ML-r²SCAN with HSE06's shift gives amorphous Ge15Se53Te32 (remark: a learned potential made the glass; this method failed a lab check) a predicted E_Tauc of 1.06 eV.